Estimates, from a fitted model

For each compound: ML-estimated effective electron mass [m₀]; ML-estimated thermal conductivity κ [W/(m K)]
SbSeCl, 0.46, 1.1
Pt0.97Se1.9S0.1, 0.24, 4.5
silver magnesium sulfide (Ag2MgS2), 0.23, 0.63